Estimated by a model fitted to DFT

## KMgF<sub>3</sub>(100) [Pm-3m] covered by NaF(100) [Fm-3m]
ML-r2SCAN+rVV10 results
work per unit area to separate the interface into two free surfaces: 0.54 J/m²

## Zr(0001) on Co-ended CoSi(111) (FeSi structure)
ML-r2SCAN+rVV10 results
remark: this method has passed no lab check, and failed one on pairs that react
reversible work per unit area to separate the interface into two free surfaces: 4.25 J/m²

## Mo<sub>3</sub>B<sub>2</sub>(110) [P4/mbm] covered by Nb<sub>5</sub>Te<sub>4</sub>(110) [I4/m]
ML-r2SCAN+rVV10 results
work per unit area to separate the interface into two free surfaces: 2.33 J/m²

## P-3m1 Ni2In3(10-10) on Fm-3m Al(111)
ML-r2SCAN+rVV10 results
work per unit area to separate the interface into two free surfaces: 2.42 J/m²

## Cmcm ScGe(111) on P63/mmc WB2(0001)
ML-r2SCAN+rVV10 results
work per unit area to separate the interface into two free surfaces: 3.77 J/m²

## InGaO<sub>3</sub>(0001) [P6<sub>3</sub>/mmc] covered by Bi<sub>2</sub>O<sub>2</sub>Te(112) [I4/mmm]
ML-r2SCAN+rVV10 results
work per unit area to separate the interface into two free surfaces: 0.9 J/m²

## CaSb<sub>2</sub>O<sub>6</sub>(10-11) [P-31m] covered by Cu(110) [Fm-3m]
ML-r2SCAN+rVV10 results
remark: this method failed a lab check: work of separation
work per unit area to separate the interface into two free surfaces: 1.49 J/m²

## Cmc21 Cs2S3(010) on R-3m NaYS2(10-14)
ML-r2SCAN+rVV10 results
work per unit area to separate the interface into two free surfaces: 0.52 J/m²

## Ba(110) on ScPO4(100) (zircon structure)
ML-r2SCAN+rVV10 results
remark: this method failed a lab check: a work of adhesion's change between two substrates
reversible work per unit area to separate the interface into two free surfaces: 0.81 J/m²

## SrCaSn(001) [Pnma] covered by Hf(10-11) [P6<sub>3</sub>/mmc]
ML-r2SCAN+rVV10 results
remark: this method failed a lab check: work of separation
work per unit area to separate the interface into two free surfaces: 1.67 J/m²

## MoP(0001) [P-6m2] covered by MoB(001) [I4<sub>1</sub>/amd]
ML-r2SCAN+rVV10 results
work per unit area to separate the interface into two free surfaces: 5.66 J/m²

## Pnma Ca2Si(001) on P212121 BaGeO3(001)
ML-r2SCAN+rVV10 results
work per unit area to separate the interface into two free surfaces: 0.81 J/m²

## P63/mmc Ho(10-10) on P4/mmm BaNb4O6(001)
ML-r2SCAN+rVV10 results
work per unit area to separate the interface into two free surfaces: 2.57 J/m²

## Pd(111) on top of YF<sub>3</sub>(001)
ML-r2SCAN+rVV10 results
remark: this method failed a lab check: a work of adhesion's change between two substrates
reversible work per unit area to separate the interface into two free surfaces: 0.72 J/m²

## Im-3m Na(110) on Cmc21 Cs2S3(110)
ML-r2SCAN+rVV10 results
remark: this method failed a lab check: work of separation
work per unit area to separate the interface into two free surfaces: 0.51 J/m²

## P4/mmm MnPt(101) on I4/mcm W5Si3(110)
ML-r2SCAN+rVV10 results
work per unit area to separate the interface into two free surfaces: 3.88 J/m²

## CdTe(110) [F-43m] covered by BN(110) [F-43m]
ML-r2SCAN+rVV10 results
work per unit area to separate the interface into two free surfaces: 0.3 J/m²

## V<sub>5</sub>Si<sub>3</sub>(100) [I4/mcm] covered by Hf<sub>2</sub>Si(001) [I4/mcm]
ML-r2SCAN+rVV10 results
work per unit area to separate the interface into two free surfaces: 4.64 J/m²

## Mg(0001) on top of β-gallia-structured Ga<sub>2</sub>O<sub>3</sub>(010)
ML-r2SCAN+rVV10 results
remark: this method failed a lab check: a work of adhesion's change between two substrates
reversible work per unit area to separate the interface into two free surfaces: 2.5 J/m²

## BaAgP(0001) [P6<sub>3</sub>/mmc] covered by TiAl(101) [P4/mmm]
ML-r2SCAN+rVV10 results
remark: this method failed a lab check: work of separation
work per unit area to separate the interface into two free surfaces: 0.79 J/m²

## TaN(11-20) [P-6m2] covered by LaMg(100) [Pm-3m]
ML-r2SCAN+rVV10 results
work per unit area to separate the interface into two free surfaces: 2.85 J/m²

## YPo(100) [Fm-3m] covered by Li(100) [Im-3m]
ML-r2SCAN+rVV10 results
work per unit area to separate the interface into two free surfaces: 0.57 J/m²

## BaSe(100) [Fm-3m] covered by Ca<sub>3</sub>SnO(100) [Pm-3m]
ML-r2SCAN+rVV10 results
work per unit area to separate the interface into two free surfaces: 0.7 J/m²

## NdAlO<sub>3</sub>(11-20) [R-3c] covered by BaGeF<sub>6</sub>(10-10) [R-3m]
ML-r2SCAN+rVV10 results
work per unit area to separate the interface into two free surfaces: 0.67 J/m²

## CsN<sub>3</sub>(112) [I4/mcm] covered by NbSb<sub>2</sub>(20-1) [C2/m]
ML-r2SCAN+rVV10 results
remark: this method failed a lab check: work of separation
work per unit area to separate the interface into two free surfaces: 0.44 J/m²

## GdNbO<sub>4</sub>(010) [C2/c] covered by Ta(110) [Im-3m]
ML-r2SCAN+rVV10 results
remark: this method failed a lab check: work of separation
work per unit area to separate the interface into two free surfaces: 1.91 J/m²

## PtAs<sub>2</sub>(100) [Pa-3] covered by SrAgP(10-10) [P6<sub>3</sub>/mmc]
ML-r2SCAN+rVV10 results
work per unit area to separate the interface into two free surfaces: 1.02 J/m²

## Sn<sub>2</sub>S<sub>3</sub>(001) [Pnma] covered by Ta<sub>3</sub>B<sub>2</sub>(111) [P4/mbm]
ML-r2SCAN+rVV10 results
remark: this method failed a lab check: work of separation
work per unit area to separate the interface into two free surfaces: 2.68 J/m²

## HfSiS(001) [P4/nmm] covered by Ti<sub>5</sub>Se<sub>4</sub>(100) [I4/m]
ML-r2SCAN+rVV10 results
work per unit area to separate the interface into two free surfaces: 0.29 J/m²

## ZnSnF<sub>6</sub>(01-12) [R-3] covered by ZnPdF<sub>6</sub>(0001) [R-3]
ML-r2SCAN+rVV10 results
work per unit area to separate the interface into two free surfaces: 0.21 J/m²

## P63/mmc Er(10-10) on P-3m1 Tm2O2S(01-11)
ML-r2SCAN+rVV10 results
remark: this method failed a lab check: work of separation
work per unit area to separate the interface into two free surfaces: 2.3 J/m²

## Im-3m Fe(110) on I4/m Ti4O5(001)
ML-r2SCAN+rVV10 results
work per unit area to separate the interface into two free surfaces: 3.35 J/m²